This document contains no calculations or measurements, only machine-learned estimates of what each named method would give. Some random noise has been added.

Using ML-predicted r2SCAN, we find that the minimum segregation energy (interface minus semiconductor interior, at the most favourable site) for interstitial Al at the junction of Pb and Si(110) (remark: an idealized interface) is -2.1 eV.
For the binding energy (positive if they attract) (between neutral defects) of Se on C's site next to interstitial W in 3C-SiC (F-43m), ML-predicted HSE06 yields 0.0 eV.
The short answer is that the ML-predicted r2SCAN+rVV10 work of separation (relaxed, with the impurity staying on whichever surface gives the lower energy) for the Cu(001)/ZrC(110) (rock salt structure) interface after the addition of 0.46 ML of B (remark: this method has passed no lab check, and failed one on pairs that react) is 2.5 J m⁻².
Within ML-predicted HSE06, the binding energy (energy cost of separating the pair) for neutral pair from neutral constituents for a substitutional Cr dopant neighboring a substitutional Te dopant in Ge comes to about 2.0 eV.
For a system consisting of a pair made of Be substituting for In and O at an interstitial site in CuAu-I ordered GaInAs2 (ordered alloy phase), the ML-predicted HSE06 E_bind (energy cost of separating the pair) for neutral defects is 0.8 eV.
In the ML-predicted r2SCAN description of WGe<sub>2</sub> on Si(110) with Fe at an interstitial site at the interface (remark: an idealized interface), the segregation energy (best interface site versus semiconductor bulk, negative values favour pile-up) is -1.80 eV.
According to ML-predicted r2SCAN, the best-site segregation energy for the In_Si substitutional defect placed at the Mo<sub>2</sub>C-on-SiGe(001) interface (remark: an idealized interface) equals about -1.3 eV.
The work of separation after relaxation obtained with ML-predicted r2SCAN+rVV10 for the Cu(111)/VB(101) (CrB structure) boundary decorated with 8.9e14 atoms/cm² of C (remark: this method has passed no lab check, and failed one on pairs that react) is 2.8 J m⁻².
Checked the ML-predicted r2SCAN+rVV10 interfacial work of separation (both surfaces relaxed, impurity retained by the one that binds it more strongly) for a film of Cu(111) on Pd<sub>2</sub>Si(0001) (Fe2P structure) with B at 0.50 monolayer coverage at the interface (remark: this method has passed no lab check, and failed one on pairs that react) and got 3.2 J m⁻².
As for the tantalum-manganese pair (Ta_{Ge}–Mnᵢ) in Ge, the complex binding energy (isolated defects minus complex) for neutral defects with ML-predicted HSE06 comes out at about 2.1 eV.
Method: ML-predicted HSE06; property: pairing energy (neutral defects, isolated defects minus complex); structure: the In_Cd–F_i complex in zinc-blende cadmium telluride; value: 2.2 eV.
